# Approximate values from a learned model for real and hypothetical materials (not simulated directly)

According to ML-r2SCAN, La2Te3 (space group R-3c) has an optical dielectric constant of 7.2.
At the ML-HSEsol level, Tl2TeCl4 (space group P4/mmm) shows an optical dielectric constant of 4.4.
At the ML-HSE06 level, BaCaTi2Al4O12 (space group C2/c) shows an optical dielectric constant of 3.2.
According to ML-r2SCAN, CuZn2GaTe4 (space group I-4) has an optical dielectric constant of 10.
According to ML-r2SCAN and r2SCAN+rVV10, PtPb3S8 (space group R-3m) has an optical dielectric constant of 10.
At the ML-r2SCAN level, RbNa2Pb3Mg3In3Se12 (space group I222) shows an optical dielectric constant of 7.2.
At the ML-r2SCAN level, ZnGeAsSb (space group Cc) shows a high-frequency dielectric constant ε∞ (r2SCAN) of 17.
According to ML-HSE06, VI2·2H2O (space group P-1) has an optical dielectric constant of 3.4.
At the ML-HSE06 level, Zn2Fe3RhO8 (space group R-3m) shows an optical dielectric constant of 5.0.
According to ML-r2SCANh, Na4VNb3O8F8 (space group P2/c) has an optical dielectric constant of 3.1.
According to ML-r2SCANh, BeSiHgAs6 (space group P-1) has an optical dielectric constant of 12.
At the ML-r2SCAN level, Mg2P7Br (space group P-31m) shows a high-frequency dielectric constant ε∞ (r2SCAN) of 6.2.
According to ML-HSE06, GdBiO3 (space group Pm) has an optical dielectric constant of 4.4.
According to ML-HSE06, HoVO3 (space group Pnma) has an optical dielectric constant of 4.7.
According to ML-HSE06, CaYMgNbO6 (space group Pm-3) has an optical dielectric constant of 4.0.
At the ML-HSE06 level, Y12Ge5S28 (space group P1) shows an optical dielectric constant of 6.5.